a-Se<sub>0.36</sub>S<sub>0.31</sub>Sb<sub>0.24</sub>Si<sub>0.09</sub> | ML-r2SCAN+D3 (remark: a learned potential made the glass) | energy of formation: -0.28 eV/atom
a-Ta<sub>0.59</sub>Al<sub>0.41</sub>O<sub>2.09</sub> | ML-r2SCAN (remark: a learned potential made the glass) | energy of formation: -2.99 eV/atom
a-La<sub>0.43</sub>Si<sub>0.43</sub>Al<sub>0.14</sub>O<sub>1.71</sub> | ML-r2SCAN (remark: a learned potential made the glass) | energy of formation: -3.35 eV/atom
amorphous silicon lanthanum oxynitride (La/(Si+La) = 0.25, N/(N+O) = 0.37) | ML-r2SCAN (remark: a learned potential made the glass) | energy of formation: -2.38 eV/atom
amorphous silicon lanthanum oxynitride (La/(Si+La) = 0.26, N/(N+O) = 0.16) | ML-r2SCAN (remark: a learned potential made the glass) | energy of formation: -2.79 eV/atom
a-Si<sub>0.67</sub>Y<sub>0.33</sub>O<sub>1.83</sub> | ML-r2SCAN (remark: a learned potential made the glass) | energy of formation: -3.20 eV/atom
a-S<sub>0.57</sub>Se<sub>0.17</sub>As<sub>0.13</sub>Ge<sub>0.13</sub> | ML-r2SCAN+D3 (remark: a learned potential made the glass) | energy of formation: -0.10 eV/atom
amorphous Si76Al19Ta5 oxide | ML-r2SCAN (remark: a learned potential made the glass) | energy of formation: -2.94 eV/atom
a-Se<sub>0.51</sub>As<sub>0.3</sub>Sb<sub>0.19</sub> | ML-r2SCAN+D3 (remark: a learned potential made the glass) | energy of formation: -0.06 eV/atom
amorphous Al70As30 oxide | ML-r2SCAN (remark: a learned potential made the glass) | energy of formation: -2.77 eV/atom
amorphous Mg51La49 oxynitride with 7% N | ML-r2SCAN (remark: a learned potential made the glass) | energy of formation: -2.89 eV/atom
a-Si<sub>0.47</sub>Ta<sub>0.31</sub>La<sub>0.22</sub>O<sub>2.04</sub> | ML-r2SCAN (remark: a learned potential made the glass) | energy of formation: -3.12 eV/atom